Values estimated by a neural network for known or invented materials.

AgBr(100)/ZnSnF6(01-12) heterojunction by ML-r²SCAN+rVV10 with HSE06 band edges -> band offset VBM(AgBr) − VBM(ZnSnF6) 5.54 eV
ZnSnF6(11-20)/NaScO2(10-14) heterojunction by ML-r²SCAN+rVV10 with HSE06 band edges -> band offset VBM(ZnSnF6) − VBM(NaScO2) -3.83 eV
Ba2NF(10-14)/SrCaSi(001) heterojunction by ML-r²SCAN+rVV10 with HSE06 band edges -> band offset VBM(Ba2NF) − VBM(SrCaSi) -1.33 eV
GaAs(100)/AgAlO2(10-10) heterojunction by ML-r²SCAN+rVV10 with HSE06 band edges -> band offset VBM(GaAs) − VBM(AgAlO2) 2.26 eV